Machine-learning estimates for materials that may not exist (not calculations):

With ML-r2SCAN, we obtain for Ti3Ru3Ge2Si [P-62m] an interband contribution to ε2 at 1 eV of 22.3. Calculations on Sc2ZnAu4Al [P4/mmm, #123] with ML-r2SCAN yield an interband contribution to ε2 at 1 eV of 33.1. Calculations on Hf2GeH2 [I4/mmm, #139] with ML-r2SCAN yield an interband contribution to ε2 at 1 eV of 21.7. With ML-r2SCAN, we obtain for Sr3Pd3In8 [Immm, #71] an interband contribution to ε2 at 1 eV of 33.8.